A machine-learned model estimated all of the following values to approximate the stated functional; they are not calculations or measurements. Some random noise has been added.

For reference, the surrogate HSE06 binding energy of the complex (neutral pair from neutral constituents, positive means attraction) for a defect pair of bromine at the oxygen position and niobium at the hafnium position (BrO–NbHf) in monoclinic hafnium oxide (P2_1/c) is 1.03 eV.
Method: surrogate HSE06; property: binding energy (energy released when two neutral defects form a neutral pair); structure: a complex of the Nb adatom and an extra Nb atom on the monolayer at nearest-neighbour separation in MoTe₂ monolayer; value: 2.70 eV.
Property: pairing energy (neutral pair from neutral constituents, positive if bound); system: the manganese-lanthanum pair (Mn_i–La_Zn) in wurtzite zinc(II) oxide; surrogate HSE06 value: 0.2 eV.
Within the surrogate HSE06 approximation, the complex binding energy (neutral defects, positive if bound) for a vacancy of Si next to Ag on Si's site in Si2N2O (Cmc21) takes the value 3.7 eV.
Within the surrogate HSE06 approximation, the binding energy (positive if they attract) (between neutral defects) for the ($\mathrm{O_{i}}$–$\mathrm{Sb_{Zn}}$) defect complex in B4 OZn takes the value 3.0 eV.
Note on Al at an interstitial site next to Ni at an interstitial site in cadmium telluride (CdTe): complex binding energy (isolated defects minus complex) for neutral pair from neutral constituents with surrogate HSE06 is 1.4 eV.
For a Ni interstitial adjacent to a Pd interstitial in sinoite (disilicon dinitride oxide), the surrogate HSE06 complex binding energy (neutral defects, > 0 is attractive) is 1.6 eV.
Evaluating the binding energy Eb (positive means attraction) for neutral defects for a complex of Li incorporated on the Cu sublattice and an interstitial H atom (Li_Cu–H_i) in Cu2O (Pn-3m) with surrogate HSE06 gives 0.8 eV.
For the Vac_O-H_O associate in rutile TiO2 (P42/mnm, no. 136), the binding energy (positive if they attract) (between neutral defects) at the surrogate HSE06 level of theory is 0.7 eV.
